Rough figures, taken from calculations and perturbed at random.

Checked the approximate r2SCAN (0/−1) level relative to the valence band maximum for the complex formed by a vacant Al site and Al-site Si in AlAs (remark: Si_Al–v_Al can rearrange into a lower defect) and got 0.74 eV.
The entry for Si(001) covered by Ti₂AlN (remark: this method failed its lab check) records the approximate r2SCAN with HSE06 band edges EF − Ev at the interface as 1.31 eV.
With exchange and correlation described by approximate HSE06, the pairing energy (Fermi level at the conduction band minimum, energy cost of separating the pair) for Si on Ga's site next to interstitial F in InGaZnO4 (P2/m, an ordered alloy) (remark: Si_Ga–F_i(0) can rearrange into a lower defect; Si_Ga–F_i can rearrange into a lower defect; F_i can rearrange into a lower defect) is 0.0 eV.
We report the approximate HSE06 (−2/−3) level's depth below the conduction band minimum for the complex formed by Zr-site Si and Zr-site Mg in monoclinic ZrO₂ (remark: some electrons of Mg_Zr–Si_Zr(-3) may be the host's own) as -0.34 eV.
The shift in the Schottky barrier for electrons obtained with approximate r2SCAN (VASP, relaxed) for B for Si in plane 2 (site 2, with 4 Si as neighbours) at a contact of amorphous Ni0.50Si0.50 on Si, sample 4 is about 0.3 eV.
In the case of monolayer MoSeS stacked on monolayer MoS₂, the conduction band offset ΔEc (positive if lower in MoS₂) from approximate r2SCAN+rVV10 with HSE06 band edges is -0.26 eV.
System: the complex formed by O-site N and O-site F in cubic Sc₂O₃ (Ia3̄, No. 206) (remark: the host may rearrange around F_O–N_O(+5)); functional: approximate HSE06; metastable (+5/+4) level's depth below the conduction band minimum: 5.0 eV.
For the complex formed by Hf-site Sr and Hf-site Si in HfZrO₄ (Pc, No. 7, an ordered alloy), the pairing energy ((Si_Hf–Sr_Hf)[−2] formed from Si_Hf[0] + Sr_Hf[−2], energy cost of separating the pair) expected from approximate PBE0 is 1.02 eV.
Checked the approximate HSE06 pairing energy (neutral pair from neutral constituents, energy cost of separating the pair) for the complex formed by Al-site Zn and Al-site La in alpha-Al₂O₃ (R3̄c, No. 167) and got 1.33 eV.
[approximate r2SCAN] The pairing energy ((Ti_Mo–Va_Mo)[−1] formed from Ti_Mo[−1] + Va_Mo[0], energy cost of separating the pair) for the complex formed by a vacant Mo site and Mo-site Ti in 2H-MoS₂ is about 0.73 eV.
